Estimates for ideal, clean interfaces

| Crystal | Theory | Remark | Work of separation [J/m²] |
|---|---|---|---|
| film of YCu5(0001) on Ta(110) | ML-r2SCAN+rVV10 | - | 3.9 |
| film of AlB2-type YSi2(11-20) on SnTe(111) | ML-r2SCAN+rVV10 | this method failed a lab check: work of separation | 0.6 |
| film of AuSn(0001) on TiGa3(112) | ML-r2SCAN+rVV10 | - | 2.1 |
| film of Er(0001) on Ti2C(111) | ML-r2SCAN+rVV10 | - | 3.6 |
| TiAl(101)–Co2Si-structured Ni2Si(100) interface | ML-r2SCAN+rVV10 | this method has passed no lab check, and failed one on pairs that react | 3.7 |
| P4/mmm SrNb4O6(001) on Im-3m Ir3Ge7(110) | ML-r2SCAN+rVV10 | - | 1.4 |
| film of V3Sb(111) on CaAgP(10-10) | ML-r2SCAN+rVV10 | this method failed a lab check: work of separation | 2.7 |
| K(110) on HfGeO4(112) (scheelite structure) | ML-r2SCAN+rVV10 | this method failed a lab check: a work of adhesion's change between two substrates | 1.4 |
| film of Pd4Se(100) on Pd3B(001) | ML-r2SCAN+rVV10 | - | 3.3 |
| Ca(111)–scheelite-structured PbWO4(001) interface | ML-r2SCAN+rVV10 | this method failed a lab check: a work of adhesion's change between two substrates | 1.5 |
| film of BaCO3(001) on GaP(110) | ML-r2SCAN+rVV10 | - | 0.4 |
| Fm-3m ScSb(100) on I-4 ZnIn2Te4(100) | ML-r2SCAN+rVV10 | this method failed a lab check: work of separation | 0.3 |
| film of SrN2O6(100) on Bi2TeO6(010) | ML-r2SCAN+rVV10 | - | 0.7 |
| film of Hf2N2S(01-11) on Rb2Te(110) | ML-r2SCAN+rVV10 | - | 0.4 |
| film of Cr2AlC(10-10) on ε-GaSe(0001) | ML-r2SCAN+rVV10 | this method failed a lab check: work of separation | 0.5 |
| P63mc PbI2(0001) on R-3m TlSbTe2(0001) | ML-r2SCAN+rVV10 | - | 0.2 |
| Im-3m W(111) on Pnma Sb2Se3(100) | ML-r2SCAN+rVV10 | this method failed a lab check: work of separation | 2.6 |
| film of RbF(100) on HoAuSn(110) | ML-r2SCAN+rVV10 | - | 0.7 |
| film of LaPt2(111) on BaSiO3(001) | ML-r2SCAN+rVV10 | this method failed a lab check: work of separation | 1.1 |
| Pm-3m ScPd3(110) on P42/mnm RuO2(100) | ML-r2SCAN+rVV10 | - | 3.1 |
| film of MgO(100) on SrHBr(001) | ML-r2SCAN+rVV10 | - | 0.3 |
| film of LaRh(010) on RhSi(110) | ML-r2SCAN+rVV10 | - | 2.5 |
| film of Y2C3(100) on NdOBr(001) | ML-r2SCAN+rVV10 | this method failed a lab check: work of separation | 0.6 |
| Tl(0001) on MoN-ended MoN(11−20) (δ-MoN structure) | ML-r2SCAN+rVV10 | this method has passed no lab check, and failed one on pairs that react | 1.5 |